Surrogate-model predictions

| formula | theory | remark | work of separation [J/m²] |
|---|---|---|---|
| Na(110) on Mo2N(100) (anti-anatase structure) | estimated r²SCAN+rVV10 | this method has passed no lab check, and failed one on pairs that react | 1.15 |
| TaS2(0001) on Th(100) | estimated r²SCAN+rVV10 | - | 2.46 |